Estimated by a model fitted to DFT

P-6m2 TaN(11-20) on Pnma YF3(101) / ML-estimated r2SCAN+rVV10 (remark: this method failed a lab check: work of separation) / work of separation W_sep: 0.96 J/m²
Fd-3m LaRu2(111)/P-3m1 Cs2PtC2(11-20) junction / ML-estimated r2SCAN+rVV10 (remark: this method failed a lab check: work of separation) / work of separation W_sep: 1.22 J/m²
Fm-3m Ni(110)/Pm-3m TmMg(100) junction / ML-estimated r2SCAN+rVV10 / work of separation W_sep: 3.88 J/m²
Au(001)/TiAl-ended Ti3AlN(001) / ML-estimated r2SCAN+rVV10 (remark: this method has passed no lab check, and failed one on pairs that react) / work of separation W_sep: 3.18 J/m²
I4/mcm Ir3Si(101)/C2/c CaGa4O7(100) junction / ML-estimated r2SCAN+rVV10 (remark: this method failed a lab check: work of separation) / work of separation W_sep: 2.15 J/m²
R-3m AgScO2(0001)/P4/nmm TmOI(001) junction / ML-estimated r2SCAN+rVV10 / work of separation W_sep: 0.58 J/m²
C2/c Cu6Sn5(100) on Fddd Sc2Te3(001) / ML-estimated r2SCAN+rVV10 (remark: this method failed a lab check: work of separation) / work of separation W_sep: 0.87 J/m²
Al(111)/PtCoO2(11−20) / ML-estimated r2SCAN+rVV10 (remark: this method has passed no lab check, and failed one on pairs that react) / work of separation W_sep: 3.31 J/m²